ML-r²SCAN with HSE06 band edges predicts that interstitial O in TlV2SbO8 in Pnma (remark: further charges may be stable) has an E(0/−1) - E_VBM of 2.4 eV. ML-HSE06 with spin–orbit coupling gives a CdSe/Al₀.₅Ga₀.₅As₀.₂₅Sb₀.₇₅ heterostructure (substrate: ZnTe(110)) (remark: this method failed a lab check) a VBO (CdSe relative to Al₀.₅Ga₀.₅As₀.₂₅Sb₀.₇₅) of -1.3 eV.